ScSb3Te6 in R-3m, Zn on Te's site, in the growth that favours it most
functional: ML-r²SCAN+rVV10 with HSE06 band edges
remark: further charges may be stable
defect formation energy at the valence band maximum (q = +1): 1.81 eV

Mg₂Rh₅IB₂ in #127
functional: ML-DFT (r2SCAN)
electrical resistivity times electron MFP: 18.8 ×10⁻¹⁶ Ω m²

Ge₂Bi₃Sb₆Pt₉ in #166
functional: ML-r²SCAN+rVV10
mean atomic volume: 21.7 A^3/atom

LaYMg2 in Fm-3m
functional: ML-DFT (r2SCAN)
reflectance at 550 nm: 55.6 %

Na₂In(SeSn₄)F₃ in #2
functional: ML-r²SCAN+U
estimated volume deformation potential of the minimum direct band gap: 1.93 eV

La5H5S3O2 in Pccn
functional: ML-DFT (r2SCAN)
Poisson's ratio (μ): 0.263

Pb(100) [Fm-3m]/Li₃N(10-10) [P6/mmm] contact
functional: ML-r²SCAN+rVV10 with HSE06 band edges
remark: this method failed a lab check
p-type SBH: 1.27 eV

Cd₄Te₆Pb₄S in #129
functional: ML-DFT (r2SCAN)
magnetic moment per atom: 0.000 Bohr magnetons per atom

C₁₄H₁₈Cl₂N₂Pd in #14
functional: ML-r²SCAN+rVV10
energy difference between the first and second conduction bands: 0.00 eV

Rb3Nb3O6(BO3)2 in P-62m
functional: ML-r²SCAN shifted to the HSE06 gap
589 nm refractive index: 2.07

RhTeBr in #59
functional: ML-r²SCAN+rVV10
largest intraband plasma frequency: 1.81 eV

Rb₂TiBiO₆ in #14
functional: ML-DFT (r2SCAN)
constant-volume specific heat capacity at 298 K: 0.400 J g⁻¹ K⁻¹

YAl₂Cu₃Se₆ in #12
functional: ML-r²SCAN+rVV10 and r²SCAN
mean polar LO phonon energy: 28.7 meV

Mg₂AlTaN₄ in #31
functional: ML-DFT (r2SCAN)
maximum longitudinal g coefficient: 118 mV m/N

Ga₂GePdPtRh₇ in #38
functional: ML-DFT (r2SCAN)
Fermi-level density of states g(EF) in the presence of SOC: 0.85 per eV per atom

PdV₂F₁₂ in #4
functional: ML-r²SCAN+U
constant-volume specific heat capacity at 298 K: 0.690 J g⁻¹ K⁻¹

Rb₂KUO₄ in #12
functional: ML-r²SCAN+U
E(VB) − E(VB−1) in the spin channel of the valence-band maximum: 1.385 eV

Sr2CaMgGe2 in P3m1
functional: ML-DFT (r2SCAN)
interband imaginary permittivity ε″ at 3 eV: 12.1

amorphous Y39Mo61
functional: ML-DFT (r2SCAN)
remark: a learned potential made the glass
CN_avg: 12.4

SrRbRhF6 in P312
functional: ML-DFT (r2SCAN)
E_coh: 4.36 eV per atom

K2Na3Li3Ti2O8 in P21
functional: ML-hybrid DFT (HSE06)
estimated smallest valence-to-conduction band separation at the same k-point: 5.70 eV

RhIrBi₆ in #12
functional: ML-r²SCAN+rVV10
E_coh: 3.67 eV per atom

Ge₂WO₅ in #2
functional: ML-DFT (r2SCAN)
Young's modulus: 58 GPa

Ag2GeTe2S in Cmc21, neutral Ag vacancy
functional: ML-r²SCAN+rVV10
vacancy-induced change in total magnetic moment: 0.000 μ_B